Crystal  Functional  Remark  Result
Na2PtO2 (011) [Immm] on top of La2O3 (0001) [P-3m1]  ML-r2SCAN+rVV10 with HSE06 band edges  -  valence band step from La2O3 to Na2PtO2 1.56 eV
KH (100) [Fm-3m] on top of Ca2Ta2O7 (110) [Fd-3m], lattice match 3  ML-r2SCAN+rVV10 with HSE06 band edges  -  valence band step from Ca2Ta2O7 to KH 0.48 eV
Ba2SnO4 (001) [I4/mmm] on top of ZrO2 (100) [P42/mnm], lattice match 2  ML-r2SCAN+rVV10 with HSE06 band edges  -  valence band step from ZrO2 to Ba2SnO4 2.52 eV
BeO (10-10) [P63mc] on top of CaF2 (111) [Fm-3m], lattice match 2  ML-r2SCAN+rVV10 with HSE06 band edges  -  valence band step from CaF2 to BeO 2.17 eV
F-43m AlP(110) on R-3m RbTmO2(0001)  ML-r2SCAN+rVV10 with HSE06 band edges  4f levels left out  valence band step from RbTmO2 to AlP -1.28 eV
Bi2Se3O10 (110) [C2/c] on top of BiAlO3 (11-20) [R3c]  ML-r2SCAN+rVV10 with HSE06 band edges  -  valence band step from BiAlO3 to Bi2Se3O10 -0.76 eV
Ga2AsP (100) [P-4m2] [zincblende (110)] on top of SnO (001) [P4/nmm]  ML-r2SCAN+rVV10 with HSE06 band edges  -  valence band step from SnO to Ga2AsP -0.18 eV
MgSe2 (100) [Pa-3] on top of InAs (110) [F-43m], lattice match 3  ML-r2SCAN+rVV10 with HSE06 band edges  -  valence band step from InAs to MgSe2 -0.65 eV
AgCuS (110) [Cmcm] on top of Na2O (110) [Fm-3m]  ML-r2SCAN+rVV10 with HSE06 band edges  -  valence band step from Na2O to AgCuS 1.50 eV
BaSb2O6 (10-12) [P-31m] on top of Ag2SO4 (011) [Fddd]  ML-r2SCAN+rVV10 with HSE06 band edges  -  valence band step from Ag2SO4 to BaSb2O6 -1.40 eV
I41/amd NbBO4(100) on R-3m NaInSe2(10-14)  ML-r2SCAN+rVV10 with HSE06 band edges  -  valence band step from NaInSe2 to NbBO4 -2.59 eV
InGa3N4 (010) [Cm] [wurtzite (11-20)] on top of Ta2O5 (110) [C2/c]  ML-r2SCAN+rVV10 with HSE06 band edges  -  valence band step from Ta2O5 to InGa3N4 1.74 eV
I4mm Pb2ZrTiO6(110) [perovskite (100)] on F-43m ZnS(110)  ML-r2SCAN+rVV10 with HSE06 band edges  -  valence band step from ZnS to Pb2ZrTiO6 -0.50 eV
Cu2O (110) [Pn-3m] on top of BaZrO3 (100) [Pm-3m]  ML-r2SCAN+rVV10 with HSE06 band edges  -  valence band step from BaZrO3 to Cu2O 2.00 eV
I4122 CdAs2(110) on R-3m BaNiF6(10-10)  ML-r2SCAN+rVV10 with HSE06 band edges  -  valence band step from BaNiF6 to CdAs2 3.36 eV
C (100) [Fd-3m] on top of Li2ZrF6 (10-11) [P-31m]  ML-r2SCAN+rVV10 with HSE06 band edges  -  valence band step from Li2ZrF6 to C 4.86 eV
R-3m BaNiF6(11-20) on Cmcm Ta3N5(001)  ML-r2SCAN+rVV10 with HSE06 band edges  -  valence band step from Ta3N5 to BaNiF6 -3.23 eV
MgGeO3 (110) [C2/c] on top of Al4CO4 (110) [Cmc21]  ML-r2SCAN+rVV10 with HSE06 band edges  -  valence band step from Al4CO4 to MgGeO3 -1.38 eV
ZnO (0001)A [P63mc] on top of Cu2HgSiSe4 (110) [Pmn21], lattice match 2  ML-r2SCAN+rVV10 with HSE06 band edges  -  valence band step from Cu2HgSiSe4 to ZnO -1.31 eV
Nd2O2S (0001) [P-3m1] on top of Rb2PtCl6 (111) [Fm-3m]  ML-r2SCAN+rVV10 with HSE06 band edges  4f levels left out  valence band step from Rb2PtCl6 to Nd2O2S 1.95 eV
MgO (100) [Fm-3m] on top of SrZnF4 (001) [I41/a]  ML-r2SCAN+rVV10 with HSE06 band edges  -  valence band step from SrZnF4 to MgO 3.53 eV
P4/nmm SrHCl(001) on P42/mnm CoF2(100), fit 2  ML-r2SCAN+rVV10 with HSE06 band edges  -  valence band step from CoF2 to SrHCl 1.17 eV
CeO2 (110) [Fm-3m] on top of InGaO3 (10-12) [P63/mmc]  ML-r2SCAN+rVV10 with HSE06 band edges  -  valence band step from InGaO3 to CeO2 0.54 eV
ZrSe3 (001) [P21/m] on top of AgAlTe2 (110) [I-42d]  ML-r2SCAN+rVV10 with HSE06 band edges  -  valence band step from AgAlTe2 to ZrSe3 -0.34 eV